Within ML-DFT-r2SCAN, RuSr<sub>4</sub>O<sub>6</sub> [R-3c, No. 167] is found to have a shear modulus of 55 GPa.

Within ML-r2SCAN+rVV10, Sr6Sb2PS [P21/c] is found to have a shear modulus of 17.8 GPa.

Within ML-DFT-r2SCAN, BiAg<sub>3</sub>Br<sub>12</sub> [P-1, No. 2] is found to have a shear modulus of 4.29 GPa.

SrCo3Si7 [R-3c] was studied in ML-DFT-PBEsol, where its shear modulus equals 99 GPa.